- Co₄Gd₃Ge₄ (Immm): ML-r2SCAN resistivity times mean free path 22.9 ×10⁻¹⁶ Ω m²
- AlAuZr₂ (Amm2): ML-r2SCAN resistivity times mean free path 13.3 ×10⁻¹⁶ Ω m²
- AuCa₂Ge (P2₁/m): ML-r2SCAN resistivity times mean free path 26.1 ×10⁻¹⁶ Ω m²
- NbNi₃Sn (Pm3̄m): ML-r2SCAN resistivity times mean free path 12.4 ×10⁻¹⁶ Ω m²
- GeNiPd₄Sn₄Sr₂ (Amm2): ML-r2SCAN resistivity times mean free path 16.7 ×10⁻¹⁶ Ω m²
- AlCu₃Y₃ (C2/m): ML-r2SCAN resistivity times mean free path 18.8 ×10⁻¹⁶ Ω m²
- LaMgPt₂ (Pnma): ML-r2SCAN resistivity times mean free path 22.9 ×10⁻¹⁶ Ω m²
- FeGaPt₆ (P4/mmm): ML-r2SCAN resistivity times mean free path 12.5 ×10⁻¹⁶ Ω m²
- Au₄Ho₃Zn₂ (C2/m): ML-r2SCAN resistivity times mean free path 15.0 ×10⁻¹⁶ Ω m²
- CCr₂MnSi (Cmcm): ML-r2SCAN resistivity times mean free path 24.7 ×10⁻¹⁶ Ω m²
- TiGaAl2 (I4/mmm): ML-r2SCAN resistivity times mean free path 14.7 ×10⁻¹⁶ Ω m²
- Ba₂RhY (P2₁/m): ML-r2SCAN resistivity times mean free path 40.0 ×10⁻¹⁶ Ω m²